Learned estimates of DFT results for known or invented materials:

We ran ML-r²SCAN on V and Ir on each other's sites in IrVSe4 in Cm (charge: 0) and found that its energy cost of swapping two nearby atoms is 0.2 eV.